A fitted model's guesses for real and hypothetical materials (not first-principles results):

With ML-r2SCAN+rVV10, we obtain for K3In2AlTe6 (I-42d) a magnetic moment of 0.000 Bohr magnetons per atom.